Surrogate-model predictions

## hexagonal GaN(0001)A with a cubic CoSi(111) overlayer
ML-r2SCAN+rVV10 results
remark: this method failed a lab check: work of separation
separation work: 4.3 J/m2

## orthorhombic BaMgF₄(010) with an orthorhombic Sr₃GeO(100) overlayer
ML-r2SCAN+rVV10 results
separation work: 0.7 J/m2

## hexagonal CuS(0001) with an orthorhombic Pd₃Te₂(021) overlayer
ML-r2SCAN+rVV10 results
separation work: 1.3 J/m2

## trigonal Rb₂PtC₂(10-10) with a TiSi₂(010) (Cmcm) overlayer
ML-r2SCAN+rVV10 results
remark: this method failed a lab check: work of separation
separation work: 0.5 J/m2

## cubic CaF₂(111) with a trigonal Pr₂O₃(0001) overlayer
ML-r2SCAN+rVV10 results
separation work: 1.5 J/m2

## orthorhombic perovskite SrNbO₃(101) with a cubic ThN(100) overlayer
ML-r2SCAN+rVV10 results
separation work: 2.3 J/m2

## P6/mmm ThNi2(0001) on P63/mmc ZrNi3(0001)
ML-r2SCAN+rVV10 results
separation work: 4.1 J/m2

## cubic Ir(111) with a face-centered cubic Pd(100) overlayer
ML-r2SCAN+rVV10 results
separation work: 4.3 J/m2

## grossite CaAl₄O₇(100) with a cubic PdCu₃(111) overlayer
ML-r2SCAN+rVV10 results
remark: this method failed a lab check: work of separation
separation work: 0.9 J/m2

## antifluorite Na₂Te(110) with a tetragonal GeO₂(110) overlayer
ML-r2SCAN+rVV10 results
separation work: 0.8 J/m2

## tetragonal Hf₂Ge(112) with a cubic ScPt₃(111) overlayer
ML-r2SCAN+rVV10 results
separation work: 4.2 J/m2

## cubic GaP(100) with an orthorhombic BaCO₃(101) overlayer
ML-r2SCAN+rVV10 results
separation work: 0.8 J/m2

## rhombohedral BiI₃(0001) with a tetragonal MoSi₂(110) overlayer
ML-r2SCAN+rVV10 results
remark: this method failed a lab check: work of separation
separation work: 1.1 J/m2

## InTaO₄(010) covered by Bi(0001)
ML-r2SCAN+rVV10 results
remark: this method failed a lab check: a work of adhesion's change between two substrates
ideal work of separation (W_sep): 0.5 J/m2

## cubic Fe(110) with a tetragonal Zr₂Ni(101) overlayer
ML-r2SCAN+rVV10 results
separation work: 3.9 J/m2

## orthorhombic SnWO₄(010) with a face-centered cubic Au(100) overlayer
ML-r2SCAN+rVV10 results
remark: this method failed a lab check: work of separation
separation work: 0.9 J/m2

## Fm-3m Co2FeAl(100) on Pm-3m ScRh3(100)
ML-r2SCAN+rVV10 results
separation work: 5.6 J/m2

## cubic MgAg(100) with a trigonal HfTe₂(0001) overlayer
ML-r2SCAN+rVV10 results
separation work: 0.9 J/m2

## orthorhombic GaO₂H(100) with a TaN(10-10) (P-6m2) overlayer
ML-r2SCAN+rVV10 results
remark: this method failed a lab check: work of separation
separation work: 1 J/m2

## hexagonal AlN(11-20) with a tetragonal TiAl₃(101) overlayer
ML-r2SCAN+rVV10 results
remark: this method failed a lab check: work of separation
separation work: 2.6 J/m2

## P4/nmm Ta2Se(001) on P63/mmc Ta2AlC(0001)
ML-r2SCAN+rVV10 results
separation work: 1.8 J/m2

## P63/mmc Nb2AlC(10-10) on Fm-3m BaS(100)
ML-r2SCAN+rVV10 results
remark: this method failed a lab check: work of separation
separation work: 1 J/m2

## orthorhombic Mo₂C(101) with a rhombohedral Y₂C(0001) overlayer
ML-r2SCAN+rVV10 results
separation work: 3.2 J/m2

## Ni₂Si(100) covered by Pb(001)
ML-r2SCAN+rVV10 results
remark: this method has passed no lab check, and failed one on pairs that react
ideal work of separation (W_sep): 1.9 J/m2

## B3 BeTe(110) with a B2 NdZn(100) overlayer
ML-r2SCAN+rVV10 results
remark: this method failed a lab check: work of separation
separation work: 1.3 J/m2

## hexagonal V₂AlC(10-10) with a body-centered cubic Na(110) overlayer
ML-r2SCAN+rVV10 results
separation work: 0.9 J/m2

## cubic FeNi₃(100) with a tetragonal Mo₃B₂(100) overlayer
ML-r2SCAN+rVV10 results
separation work: 4.9 J/m2

## rhombohedral Ti₈C₅(01-15) with a cubic LaPd₃(111) overlayer
ML-r2SCAN+rVV10 results
separation work: 3.2 J/m2

## cubic Si(110) with a cubic MgAl₂O₄(100) overlayer
ML-r2SCAN+rVV10 results
separation work: 2.4 J/m2

## Mo(110) on LaPO4(010) (monazite structure)
ML-r2SCAN+rVV10 results
remark: this method failed a lab check: a work of adhesion's change between two substrates
ideal work of separation (W_sep): 1 J/m2

## orthorhombic ZrPtGe(001) with an α-Ta(100) overlayer
ML-r2SCAN+rVV10 results
separation work: 4.2 J/m2

## I4/mcm Ir3Si(001) on Pnma NaMgF3(010)
ML-r2SCAN+rVV10 results
remark: this method failed a lab check: work of separation
separation work: 0.8 J/m2